The (10-13) surface of Ta2Mn3Si [P63/mmc] was studied in ML-DFT (r2SCAN), where its surface energy γ equals 2.76 J/m^2.